amorphous Sb37Ge63; ML-r2SCAN+D3 (remark: a learned potential made the glass); formation energy -0.04 eV/atom